These calculated values have been blurred a little, so none is exact.

Within the approximate hybrid DFT (HSE06) approximation, the E_b (positive if bound) for neutral defects for a pair made of a substitutional C impurity at the O site and a substitutional Ca impurity at the Ga site (C(O)–Ca(Ga)) in beta-Ga2O3 (C2/m) takes the value 2.6 eV.
If approximate hybrid DFT (HSE06) is used for an interstitial lithium impurity at the film-substrate interface of GaAs on Ge(110) (sheet concentration of 1.46×10¹⁴ atoms/cm²), the resulting energy change on moving from the main interface site to an interstitial site in the interface is -0.05 eV.
The predicted p-type SBH for Fm-3m TiN(100) on P63/mmc MnTe(10-10) (remark: this method failed a lab check: a barrier's change between two metals on one substrate), using approximate r2SCAN+rVV10 with HSE06 band edges, is 0.42 eV.
The value we adopt for the approximate r2SCAN+rVV10 with HSE06 band edges conduction band offset (film relative to the substrate) of Pnma Sr2Si(100) on F-43m InSb(110) is 0.55 eV.
For a pair made of a substitutional Ge impurity at the Al site and a substitutional La impurity at the Al site (Ge(Al)–La(Al)) in alpha-Al2O3 (remark: some electrons of Ge_Al–La_Al(-3) may be the host's own), the approximate hybrid DFT (HSE06) metastable (2-/3-) CTL above the VBM is 7.54 eV.
If approximate DFT (r2SCAN) is used for Hf interstitial migration in GaP (q=0, unpaired electrons: 2), the resulting 3D migration energy barrier E_m is about 0.96 eV.
With the approximate PBE0 functional, the metastable (+/0) CTL above the VBM for a Si monovacancy (V(Si)) in hafnon (HfSiO4) (remark: v_Si(0) can rearrange into a lower defect; v_Si can rearrange into a lower defect) works out to 0.53 eV.
For a system consisting of O-vacancy-assisted migration of O-site S in garnet Al5Y3O12 (Ia-3d, q=0) (remark: At the highest saddle the closed shell isn't the lowest electronic state), the approximate DFT (r2SCAN) highest transition state energy for dopant hopping is 2.8 eV.
